H2V6O13 in C2/m; ML-r2SCAN meta-GGA; shear modulus G 50 GPa
W(100)/1L Bi$_{2}$Te$_{3}$ contact; ML-r2SCAN+rVV10 with HSE06 band edges (remark: this method failed a lab check); E$_{c}$ − E$_{F}$ at the interface -0.6 eV
a-SiO$_{2}$/a-HfO$_{2}$ (oxide layer: 75% Ca + 25% Ga); ML-r2SCAN meta-GGA (remark: a learned potential made the glass; this method failed a lab check; the HfO2 is largely crystalline); threshold voltage shift ΔV$_{th}$ -0.66 V
CoRh3O6 in R-3m, (01-15) surface; ML-r2SCAN meta-GGA; specific surface energy 1.4 J/m2
amorphous In43Te23Mg21Zr13 oxide; ML-r2SCAN meta-GGA (remark: a learned potential made the glass); dielectric constant κ (static) 16
InAs/Al$_{0.8125}$Ga$_{0.1875}$As$_{0.375}$Sb$_{0.625}$ heterojunction on a (001) GaSb substrate; ML-HSE06 + spin-orbit coupling (remark: this method failed a lab check); conduction-band edge of Al$_{0.8125}$Ga$_{0.1875}$As$_{0.375}$Sb$_{0.625}$ above that of InAs 1.2 eV
monolayer MoSSe (S side down) on Cd(10-10); ML-r2SCAN+rVV10 with HSE06 band edges (remark: this method failed a lab check); E$_{c}$ − E$_{F}$ at the interface 0.3 eV
Al(111) in contact with LiF(001) (rock salt type); ML-r2SCAN+rVV10 with HSE06 band edges; E$_{c}$ − E$_{F}$ at the interface 5.1 eV
GaTi$_{2}$O$_{5}$(110) slab in Cmcm; ML-r2SCAN meta-GGA; ionization potential (IP) 4.4 eV
Be3SeS2 in Pm; ML-r2SCAN+rVV10; hole mass 0.7 m_0
HfZrO4 in P-4m2, N on O's site; an ML model of the study of a defect (r2SCAN, against HSE06's band edges) (remark: further charges may be stable); defect formation energy (DFE) with E$_{F}$ at the center of the band gap, under defect-favoring growth conditions 1.2 eV
Ni$_{2}$GaSn in Pmn2$_{1}$; ML-r2SCAN meta-GGA; orientation-averaged linear expansion coefficient α(300 K) 13 ×10⁻⁶ K⁻¹
ZnTe$_{0.75}$Se$_{0.25}$/Ge$_{0.21875}$Si$_{0.78125}$ heterojunction on a (001) InP substrate; ML-HSE06 + spin-orbit coupling (remark: this method failed a lab check); conduction-band edge of Si$_{0.78125}$Ge$_{0.21875}$ above that of ZnSe$_{0.25}$Te$_{0.75}$ -1.0 eV
CeNi$_{2}$Sn$_{2}$ in I4/mmm; ML-r2SCAN meta-GGA; Drude plasma frequency 3.9 eV
CaOs4ScFe4PtSb6 in P3m1; ML-r2SCAN meta-GGA; predicted band gap 0.0 eV
Na4CrO5 in I4; ML-r2SCAN meta-GGA (remark: without LO-TO splitting); top zone-centre optical mode 757 cm⁻¹
amorphous 40.5B$_{2}$O$_{3}$·47.3SiO$_{2}$·12.2P$_{2}$O$_{5}$; ML-r2SCAN meta-GGA (remark: a learned potential made the glass); dielectric constant κ (static) 3.8
Cs$_{6}$Bi$_{3}$TeO$_{14}$ in Pnnm, neutral missing O atom (VO), O-rich limit; ML-r2SCAN meta-GGA; formation enthalpy 0.0 eV
SmCuMo$_{2}$O$_{8}$(001) slab in P$\bar{1}$; ML-r2SCAN meta-GGA (remark: 4f levels left out); ionization potential (IP) 6.1 eV
Ba$_{4}$AlGe$_{3}$(110) slab in Pmm2; ML-r2SCAN meta-GGA; r²SCAN ΔE$_{ads}$(H) -0.6 eV
CsRbPdH$_{2}$ in Imm2, temperature: 300; ML-r2SCAN+rVV10; average lattice thermal conductivity κ$_{L}$ at 300 K without isotope scattering (Boltzmann transport equation, r2SCAN) 1.0 W/(m K)
NiPd6Hg in P4/mmm; ML-r2SCAN meta-GGA; Drude plasma frequency 4.8 eV
LaInO(102) slab in P4/nmm; ML-r2SCAN+rVV10; workfunction 2.8 eV
Hf$_{4}$Ga$_{3}$Sb$_{8}$Te$_{9}$ in I4mm; ML-r2SCAN meta-GGA; bulk elastic modulus 58 GPa
Au8PtAs7O32 in Cmm2; ML-r2SCAN+U+rVV10; formation enthalpy -0.7 eV/atom
SrZn(AlO$_{3}$)I in P$\bar{6}$; ML-r2SCAN meta-GGA (remark: without LO-TO splitting); top zone-centre optical mode 837 cm⁻¹
BiIrS in P2$_{1}$/c, Ir-on-S antisite (IrS), at the chemical potential limit most favorable to the defect; ML-r2SCAN with HSE06 band edges (remark: further charges may be stable); defect formation enthalpy with the Fermi energy at midgap 2.5 eV
SrZn$_{2}$Ge$_{2}$ in I4/mmm, neutral missing Zn atom (VZn), Zn-rich limit; ML-r2SCAN meta-GGA; formation enthalpy 0.2 eV
Rb3U3V2P4O24 in P-1; ML-r2SCAN+U; shear modulus G 27 GPa
Re$_{8}$GePPt$_{18}$ in Pmma; ML-r2SCAN meta-GGA; predicted band gap 0.0 eV
Cd4ZnS5 in R3m, at 300 K; ML-r2SCAN+rVV10; lattice contribution to thermal conductivity in the isotopically pure limit 7 W/(m K)
SnHgAg2Te2Se2 in #5, missing Hg atom; ML-r2SCAN+rVV10 with HSE06 band edges (remark: further charges may be stable); charge-state transition level (0/−) referenced to the VBM 0.1 eV